At the ML-r²SCAN+rVV10 level, a BaTe(100)/Cu2ZnSnSe4(100) stack shows an interface dipole potential step ΔV of -1.13 eV.

At the ML-r²SCAN+rVV10 level, a BeF2(10-10)/hexagonal CdSe(10-10) stack shows an interface dipole potential step ΔV of 0.97 eV.

At the ML-r²SCAN+rVV10 level, a TiIr3(110)/Cu3TaS4(110) stack shows an interface dipole potential step ΔV of -0.21 eV.

At the ML-r²SCAN+rVV10 level, a NdPt2(111)/Cu3VSe4(110) stack shows an interface dipole potential step ΔV of -0.76 eV.

According to ML-r²SCAN+rVV10, I4/mmm K2HgO2(110) on Cmcm Ta3N5(001) has an interface dipole potential step ΔV of -2.02 eV.

At the ML-r²SCAN+rVV10 level, an AlInAs2(100) [zincblende (110)]/ZnCl2(110) stack shows an interface dipole potential step ΔV of -0.52 eV.

At the ML-r²SCAN+rVV10 level, P42/mnm IrO2(110) on I-42d CuInSe2(101), fit 2 shows an interface dipole potential step ΔV of 0.98 eV.

According to ML-r²SCAN+rVV10, an AlN(10-10)/LiTa3O8(110) stack has an interface dipole potential step ΔV of -0.90 eV.

At the ML-r²SCAN+rVV10 level, a BaB2O4(11-20)/LaSF(101) stack, fit 2 shows an interface dipole potential step ΔV of -1.78 eV.

According to ML-r²SCAN+rVV10, a SiC(110) [F-43m]/La2Si2O7(011) stack has an interface dipole potential step ΔV of 3.23 eV.

According to ML-r²SCAN+rVV10, a Pt2Si(101)/MoO3(100) stack has an interface dipole potential step ΔV of -1.65 eV.

At the ML-r²SCAN+rVV10 level, a ZrMo2(110)/CaP(10-10) stack shows an interface dipole potential step ΔV of 1.32 eV.

According to ML-r²SCAN+rVV10, a RbLuS2(10-14)/HfO2(010) [Pbca] stack has an interface dipole potential step ΔV of -1.18 eV.

At the ML-r²SCAN+rVV10 level, a LaGaO3(001)/trigonal GeO2(10-11) stack shows an interface dipole potential step ΔV of -1.15 eV.

According to ML-r²SCAN+rVV10, a Cu(111)/CuInS2(110) stack has an interface dipole potential step ΔV of 0.18 eV.

At the ML-r²SCAN+rVV10 level, a V2O5(001)/BAs(111)B stack shows an interface dipole potential step ΔV of 2.03 eV.

According to ML-r²SCAN+rVV10, an Ir3Ge7(110)/trigonal SiO2(10-10) stack, fit 2 has an interface dipole potential step ΔV of -1.94 eV.

At the ML-r²SCAN+rVV10 level, R3c BiFeO3(11-20) on P42/mnm SnO2(110), fit 3 shows an interface dipole potential step ΔV of -1.08 eV.

According to ML-r²SCAN+rVV10, a ScS(100)/Sc2SiO5(10-1) [C2/c] stack has an interface dipole potential step ΔV of -0.45 eV.

At the ML-r²SCAN+rVV10 level, a ZnTe(110)/Ba2TiO4(10-1) stack shows an interface dipole potential step ΔV of 1.66 eV.

According to ML-r²SCAN+rVV10, an AgCoO2(0001)/cubic GeTe(110) stack has an interface dipole potential step ΔV of -0.31 eV.

At the ML-r²SCAN+rVV10 level, P63mc CdBr2(0001) [4H polytype] on Pnma SrIn2O4(001) shows an interface dipole potential step ΔV of -0.25 eV.

At the ML-r²SCAN+rVV10 level, a CuS(0001)/Pr2O2Se(01-11) stack shows an interface dipole potential step ΔV of 0.32 eV.

According to ML-r²SCAN+rVV10, Fm-3m KBr(100) on P63mc CdS(11-20) has an interface dipole potential step ΔV of -1.29 eV.

According to ML-r²SCAN+rVV10, a Ni3Sn4(20-1)/ZrS2(0001) stack has an interface dipole potential step ΔV of -1.01 eV.

According to ML-r²SCAN+rVV10, a Be(10-10)/CaO(100) stack, fit 2 has an interface dipole potential step ΔV of 2.88 eV.

According to ML-r²SCAN+rVV10, a SrCl2(110)/InGaSb2(001) [zincblende (100)] stack has an interface dipole potential step ΔV of -1.04 eV.

At the ML-r²SCAN+rVV10 level, a SiS2(010)/AlGa3N4(010) [wurtzite (11-20)] stack shows an interface dipole potential step ΔV of -0.76 eV.

According to ML-r²SCAN+rVV10, a La2BiO2(101)/cubic HfO2(111) stack has an interface dipole potential step ΔV of -0.83 eV.

At the ML-r²SCAN+rVV10 level, an Au(111)/FeBO3(10-14) stack shows an interface dipole potential step ΔV of -0.46 eV.

According to ML-r²SCAN+rVV10, a SiC(110) [F-43m]/PrOBr(001) stack has an interface dipole potential step ΔV of 0.53 eV.

According to ML-r²SCAN+rVV10, a PtCoO2(11-20)/La2Si2O7(100) stack has an interface dipole potential step ΔV of 1.00 eV.